Estimates, from a fitted model

Table. ML-estimated linear thermal expansion coefficient [ppm/K].
chromium indium antimonide CrInSb3 = 13.2
CaGeN2 = 7.2
SeF4 = 35.9
lanthanum zinc oxide La2Zn2O7 = 14.4
CdCl1.48F0.52 = 22.5
Ga2Co = 14.1
intermetallic Be0.9Pd0.1 = 10.5
silver zinc cadmium selenide AgZn2CdSe4 = 6.8
Sc0.97Y0.03PO4 = 5.9
ZrCrF6 = 1.9
barium cadmium chloride Ba3CdCl8 = 23.8
Sr2GeO4 = 11.3
Si0.1WC0.9 = 4.5
Rb0.98Li0.02AlSiO4 = 11.7
orthorhombic PdGe0.04Sn3.96 (Ccce, orthorhombic) = 17.3
cubic lutetium molybdenum oxide Lu2Mo2O7 (Fd-3m, cubic) = 8.0
hafnium aluminum carbide Hf3Al8C9 = 6.8
iron manganese zinc oxide Fe2.397Mn0.5586Zn0.0294O4 = 9.0
Mn2TiSPd2 = 12.8
Gd3Mn6HoGe9Co3 = 12.9
Al2Se2.65Te0.35 = 9.0
Cr2Zn3S6O18 = 14.7
Tb2SSb = 12.2
potassium iron bismuth sulfide KFe2BiS5 = 17.6
titanium ruthenium oxide TiRuO4 = 6.0
nickel zinc oxide Ni0.4Zn0.6O = 12.1
TaCrTeO6 = 6.1
barium cobalt molybdenum oxide BaCoMo3O8 = 9.0
P63mc CaZnSeO = 11.6
Sc2.35Sm0.65RuC = 8.5
cesium tungsten oxide Cs2W7O22 = 9.9